Surrogate-model predictions for known or invented materials:

Q: What does ML-r2SCAN give for the (1 1 2) surface plane of HfCoBC [P4/nmm]?
A: The work function is 4.13 eV.

Task: estimate the ML-r2SCAN result for the neutral Sc vacancy in Sc18Si3NiIr2Au4 [P-1] (Sc-rich).
Answer: formation energy 1.49 eV

Task: estimate the ML-r2SCAN result for SrV2O6 [C2/m].
Answer: electronic permittivity by r2SCAN 3.76

Q: What does ML-HSE06 give for the (2 0 -1) surface plane of Ga2Te5 [C2/m] (from the bulk band edges)?
A: The ionization energy is 5.09 eV.

Q: What does ML-r2SCAN give for Sc4GaCSb [Cmcm]?
A: The bulk modulus is 87 GPa.

Q: What does ML-r2SCAN give for the tantalum diboride/germanium(111) interface?
A: The interface energy is 1.30 J/m².

Q: What does ML-r2SCAN give for the (10-10) surface plane of Sc2CoZn3 [P6_3/mmc]?
A: The surface energy is 1.44 J/m².

Q: What does ML-r²SCAN+rVV10 give for the (2 0 -1) surface plane of KRbTi5GaTe9 [C2/m]?
A: The work function is 3.29 eV.